Estimates, from a fitted model

Columns: ML-estimated E_g [eV]; ML-estimated formation enthalpy [eV/atom]; ML-estimated volume per atom [Å³ per atom]
Tl0.4Ag0.6CuPS3 (space group P21/c): 2.11 -0.37 20.5
SnH5CI2.2Br0.8N2: 1.77 -0.33 20.0
SnZr<sub>0.26</sub>Ti<sub>0.74</sub>Se<sub>3</sub>: 0.69 -0.94 24.4
As2 Cs2 Se6 Sn1: 1.48 -0.65 32.1
GaSb0.33As0.67: 0.88 -0.34 24.4
RbTaW<sub>0.6</sub>Mo<sub>0.4</sub>O<sub>6</sub>: 3.34 -2.55 15.26
Mg2GaCuSe4: 2.36 -1.01 23.8
Cu3As0.7Bi0.3S4: 1.03 -0.24 19.01
Si<sub>0.06</sub>Ge<sub>0.94</sub>: 0.78 -0.03 22.4
K<sub>0.9</sub>Na<sub>0.1</sub>Ho<sub>2</sub>CuSe<sub>4</sub>: 1.67 -1.69 25.0
Cu1 Gd3 Ge1 S7: 2.50 -1.65 20.7
Rb<sub>0.09</sub>Na<sub>0.91</sub>I: 5.60 -1.51 35.5
Sn<sub>0.95</sub>Hg<sub>0.05</sub>Cl<sub>2</sub> (space group Pnma, orthorhombic): 3.76 -1.09 26.9
LiSn2AgSe4: 0.97 -0.55 24.2
Bi1 Li1 S1 Se1: 0.48 -0.76 22.8
Sm<sub>1.7</sub>Nd<sub>0.3</sub>O<sub>3</sub>: 4.86 -3.77 15.49